Estimated by a model fitted to DFT

crystal	symmetry	case	theory	binding energy (Fermi level at the conduction band's bottom) [eV]
θ-Al2O3	C2/m	complex of Cu substituting for Al and N substituting for O	surrogate HSE06	-1.25